Machine-learning estimates (not calculations):

At the ML-r2SCAN with HSE06's shift level, amorphous silicon boron phosphorus oxide (Si$_{0.78}$B$_{0.11}$P$_{0.11}$O$_2$) (remark: a learned potential made the glass; this method failed a lab check) shows an estimated Tauc optical gap of 8.03 eV.

According to ML-r²SCAN, SrCaCr$_5$Sn$_4$B$_3$ (Cmmm) has a G-modulus of 58 GPa.

According to ML-HSE06 + SOC, the In$_{0.6875}$Al$_{0.3125}$As$_{0.5625}$Sb$_{0.4375}$–In$_{0.25}$Al$_{0.75}$As$_{0.625}$Sb$_{0.375}$ heterointerface, coherently strained to (001)-oriented InP (remark: this method failed a lab check) has a conduction band offset ΔE$_c$ (positive if lower in In$_{0.6875}$Al$_{0.3125}$As$_{0.5625}$Sb$_{0.4375}$) of 0.49 eV.

At the ML-r2SCAN with HSE06's shift level, amorphous Ge31Sb28S41 (remark: a learned potential made the glass; this method failed a lab check) shows an estimated Tauc optical gap of 0.65 eV.

According to ML-r2SCAN+rVV10, cubic BaTe(100)/cubic TiN(100) (remark: this method failed a lab check) has an interface separation energy of 0.58 J/m^2.

At the ML-r2SCAN+rVV10 on a learned potential's paths level, migration of the selenium vacancy in InSnSe$_3$ (P$\bar{3}$1m) (ion charge: -2, path: the easiest) shows a migration barrier E$_m$ of 1.20 eV.

According to ML-r2SCAN with hybrid band edges, a-Ti$_{0.8}$Er$_{0.2}$O$_{1.9}$/4H-SiC (remark: a learned potential made the glass; this method failed a lab check; 4f levels left out) has a conduction band discontinuity (Ti$_{0.8}$Er$_{0.2}$O$_{1.9}$ relative to 4H-SiC) of -0.39 eV.

At the ML-r2SCAN+rVV10 level, perovskite PrScO$_3$(100)/monoclinic NbSb$_2$(001) (remark: this method failed a lab check) shows an interface separation energy of 1.78 J/m^2.

According to ML-r2SCAN with HSE06 band edges, ScB$_{12}$/GaN(10$\bar{1}$0) (remark: this method failed a lab check) has an n-type Schottky barrier of 0.73 eV.

At the ML-r2SCAN+rVV10 level, a-TiAlZrSiON (15.5 at.% Ti, 7.9 at.% Al, 7.2 at.% Zr, 7.2 at.% Si, 43.6 at.% O and 18.7 at.% N) (remark: a learned potential made the glass) shows a mass density ρ$_m$ of 3.98 g cm⁻³.

At the ML-r2SCAN with HSE06 band edges level, O on Te's site in RhSbTe (P213) (in the growth that favours it most) (remark: further charges may be stable) shows an E$_{form}$ (E$_F$ at midgap) of 2.22 eV.

At the ML-r²SCAN level, magnesium boron nitride (Mg$_3$BN$_3$) (P6$_3$/m) shows a G-modulus of 92 GPa.

At the ML-r2SCAN+rVV10 with HSE06 band edges level, a hexagonal Tc(10$\bar{1}$1)/cubic Gd$_2$O$_3$(110) Schottky contact (remark: this method failed a lab check; 4f levels left out) shows an n-type Schottky barrier of 1.57 eV.

At the ML-r2SCAN with HSE06's shift level, amorphous Bi43Ta42La15 oxide (remark: a learned potential made the glass; this method failed a lab check) shows an estimated Tauc optical gap of 3.95 eV.

According to ML-r2SCAN+U, Dy$_5$Si$_3$O$_{12}$N (P6$_3$/m) has an effective mass of holes of 6.3 mₑ.

According to ML-r2SCAN+rVV10 with HSE06 band edges, a tetragonal CoPt(101)/orthorhombic PdS$_2$(001) Schottky contact (remark: this method failed a lab check) has an n-type Schottky barrier of 0.34 eV.